Q: What does ML-r2SCAN meta-GGA give for lanthanum rhodium gallium germanide (LaRh₂GaGe) in P4/nmm, #129?
A: The absorptive part of the interband relative permittivity at 1 eV is 31.4.

Task: estimate the ML-r2SCAN meta-GGA result for BaSrAg2O2F2 in P4mm.
Answer: electron effective mass in the ab plane 0.44 m_0